Surrogate-model predictions

ML-r²SCAN+rVV10 predicts that the TiSi2 (111) (C54 structure)/Ca (001) interface (remark: this method has passed no lab check, and failed one on pairs that react) has a work of separation of 2 J/m².
ML-r²SCAN+rVV10 gives the ZnF2 (100)/PbBr2 (100) interface a work of separation of 0.4 J/m².
ML-r²SCAN+rVV10 gives the SiSe2 (010)/Mg3NF3 (100) interface a work of separation of 0.3 J/m².
ML-r²SCAN+rVV10 predicts that Fm-3m La(110) on R-3c PrAlO3(11-20) (remark: this method failed a lab check: work of separation) has a work of separation of 2.1 J/m².
ML-r²SCAN+rVV10 gives the NiMnSb (110)/Rb2TeCl6 (110) interface (remark: this method failed a lab check: work of separation) a work of separation of 1 J/m².
ML-r²SCAN+rVV10 gives the GeAsSe (001)/ZnP2 (001) interface a work of separation of 0.4 J/m².
ML-r²SCAN+rVV10 gives the HfSe2 (0001)/InGaN2 (010) [wurtzite (10-10)] interface a work of separation of 0.5 J/m².
ML-r²SCAN+rVV10 predicts that the KTbS2 (0001)/Rb2PtCl6 (110) interface has a work of separation of 0.3 J/m².
ML-r²SCAN+rVV10 predicts that the TiB (101) (FeB type)/Sr (111) interface (remark: this method has passed no lab check, and failed one on pairs that react) has a work of separation of 2 J/m².
ML-r²SCAN+rVV10 gives the V3Sn (100)/NbSe3 (001) interface a work of separation of 2.4 J/m².
ML-r²SCAN+rVV10 predicts that the Mo (100)/NaScO2 (0001) interface (remark: this method failed a lab check: work of separation) has a work of separation of 0.5 J/m².
ML-r²SCAN+rVV10 predicts that I4/mcm Hf2Si(101) on Pnma Ru2Si(001) has a work of separation of 4.6 J/m².